| Formula | Space group | Method | Result |
|---|---|---|---|
| lithium calcium phosphate | P-4m2 | ML-r2SCAN shifted to the HSE06 gap | estimated onset above band gap 0.763 eV |
| Si13H13F3O3Se | Cc | ML-r2SCAN+rVV10 shifted to the HSE06 gap | refractive index at 589 nm 2.05 |
| SrIrZn4 | Cmcm | ML-DFT (r2SCAN) | reflectance (450 nm) 56.8 % |
| intermetallic Ba2BeGa7 | P-4m2 | ML-DFT (r2SCAN) | universal anisotropy index 0.205 |